Surrogate-model predictions for real and hypothetical materials (not calculations).

CuCoNb2O7 (copper cobalt niobium oxide) in P-1, calculated at 300 K
functional: ML-r²SCAN
isotopically pure lattice thermal conductivity: 2.80 W/(m K)

GaPO4 in F-43m
functional: ML-HSE06
electronic permittivity: 2.12

a-SiO2/a-HfO2 interface with Tl–Sr oxide interlayer (cation ratio 75:25)
functional: ML-r²SCAN
remark: a learned potential made the glass; this method failed a lab check; the HfO2 is largely crystalline
threshold shift: -1.179 V

Ca0.5Pb0.5HfO3/BaSnO3, strained to Ba0.5Pb0.5TiO3 (001)
functional: an ML model of a dielectric-dependent hybrid with spin–orbit coupling
remark: this method failed a lab check
hole barrier from the first layer into the second: 1.76 eV

RuO2 contact on Si(001)
functional: ML-r²SCAN
interface energy: -4.56 J/m²

Sr3RhH4O in P4/mmm, neutral Rh vacancy, Rh-rich
functional: ML-r²SCAN
formation energy: 0.95 eV

amorphous In75Zn16Ta9 oxide
functional: ML-r²SCAN+rVV10
remark: a learned potential made the glass
density: 6.95 g/cm³

Sc4NiIr2 intermetallic in R-3m
functional: ML-r²SCAN
bulk modulus: 126 GPa

amorphous Al0.41Ti0.35La0.24O1.675
functional: ML-r²SCAN+rVV10
remark: a learned potential made the glass
formation energy: -3.43 eV/atom

HgCaAlMg3N4 in Pc, (010)-oriented surface
functional: ML-r²SCAN+rVV10
surface energy: 1.25 J/m²

Hf4MnRh3 intermetallic in P4/mmm
functional: ML-r²SCAN
shear modulus: 59 GPa

Lu3Os2AlSi2 (lutetium osmium aluminum silicide) in Cmcm
functional: ML-r²SCAN
formation energy: -0.72 eV per atom

Sr2La3In10Co5 intermetallic in R3m, (01-12)-oriented surface
functional: an ML model of the study of adsorption in HSE06 (starting from r²SCAN's structures)
adsorption energy of Cl by HSE06: -2.28 eV

Mg2Si2As3P in C2, oxygen atom occupying a phosphorus lattice site (OP)
functional: ML-r²SCAN with HSE06 band edges
remark: further charges may be stable
transition level above valence band (+1/0): 0.90 eV

amorphous Hf75Ni14Sc11 oxide
functional: ML-r²SCAN+rVV10
remark: a learned potential made the glass
formation energy: -3.58 eV/atom

AgAlTe2(110)/Ba2PbO4(001) interface
functional: ML-r²SCAN+rVV10
remark: this method failed a lab check
work of separation: 0.87 J/m²

amorphous Si78Mg22 oxynitride with 24% N
functional: ML-r²SCAN
remark: a learned potential made the glass
formation energy: -2.40 eV/atom

amorphous Sc44P41Ta15 oxide
functional: ML-r²SCAN+rVV10
remark: a learned potential made the glass
Young's modulus: 80 GPa

GaFeNiGePt in Ibam, (110) surface
functional: ML-r²SCAN
work function: 4.67 eV

Ir alloyed with Zr (T = 550 K)
functional: ML-r²SCAN
free energy of segregation to grain boundaries: -0.78 eV

Ta6Mn5Ir intermetallic in Immm, (001)-oriented surface
functional: ML-r²SCAN
surface energy: 2.98 J/m²

Ca2Rh3Os intermetallic in P6_3/mmc, (10-10)-oriented surface
functional: an ML model of the study of adsorption in HSE06 (starting from r²SCAN's structures)
adsorption energy of N by HSE06: -0.90 eV

Y3Rh7P2 in Cmmm
functional: ML-r²SCAN
plasma frequency: 3.27 eV

GePbSe4 in I-4, (112)-oriented surface
functional: ML-r²SCAN+rVV10
surface energy: 0.38 J/m²